Compound; Functional; γ_int [J/m2]
HfC/Ga2AsSb (110) Schottky junction; ML-DFT (r2SCAN); 0.85
MgAg/GaN (000-1) Schottky junction; ML-DFT (r2SCAN); 1.21
VIr on AlGaN2(000-1); ML-DFT (r2SCAN); 0.94
Pd5B2/BAs (001) Schottky junction; ML-DFT (r2SCAN); 0.73
YIr2 on diamond(001); ML-DFT (r2SCAN); 4.21
Yb/diamond (111) Schottky junction; ML-DFT (r2SCAN); 2.67
TaNi2/In2AsP (110) Schottky junction; ML-DFT (r2SCAN); 0.82
ScPd2Ga on CdSe(0001); ML-DFT (r2SCAN); -0.39